Machine-learning estimates, not calculations

{"compound": "4H-SiC", "space_group": "P63mc", "system": "Pd on C's site next to interstitial H", "method": "ML-estimated HSE06", "remark": "shallow levels aren't counted", "energy of the +2/+1 transition above the valence band top [eV]": 0.37}
{"compound": "polar orthorhombic HfO2", "system": "As on the Hf site next to an extra, interstitial Be atom", "method": "ML-HSE06", "binding energy of the -1 complex [eV]": 1.55}
{"compound": "monoclinic ZrO2", "system": "1NN complex of the In-on-Zr substitution with Ti at a site normally held by Zr", "method": "ML-estimated HSE06", "energy gain upon In_Zr(-1) + Ti_Zr(-1) → In_Zr–Ti_Zr(-2) [eV]": -0.13}